Estimated by a model fitted to DFT

We ran estimated r2SCAN+rVV10 on hexagonal LaGa₂(101̄2)/sulvanite-type Cu₃TaTe₄(110) (remark: this method failed a lab check: work of separation) and found that its work per unit area to separate the interface into two free surfaces is 1.34 J/m².
We ran estimated r2SCAN+rVV10 on NaCl-type GdSb(100)/tetragonal Nb₅Se₄(100) and found that its work per unit area to separate the interface into two free surfaces is 1.07 J/m².
When NiAl(110) on Nb2O5(111) (B-type pentoxide structure) is calculated with estimated r2SCAN+rVV10 (remark: this method failed a lab check: a work of adhesion's change between two substrates), the reversible work per unit area to separate the interface into two free surfaces is 1.07 J/m².
We ran estimated r2SCAN+rVV10 on tetragonal Hf₂Ge(101)/tetragonal Ni₂B(101) and found that its work per unit area to separate the interface into two free surfaces is 4.07 J/m².
When cubic PbSe(100)/cubic antiperovskite Na₃OCl(110) is calculated with estimated r2SCAN+rVV10, the work per unit area to separate the interface into two free surfaces is 0.6 J/m².
We ran estimated r2SCAN+rVV10 on hexagonal MoP(101̄0)/tetragonal Zr₂Si(101) and found that its work per unit area to separate the interface into two free surfaces is 3.32 J/m².
When orthorhombic InBr(010)/rhombohedral Sb₂Te₃(0001) is calculated with estimated r2SCAN+rVV10, the work per unit area to separate the interface into two free surfaces is 0.32 J/m².
When tetragonal W₂B(001)/cubic GaAs(100) is calculated with estimated r2SCAN+rVV10 (remark: this method failed a lab check: work of separation), the work per unit area to separate the interface into two free surfaces is 3.5 J/m².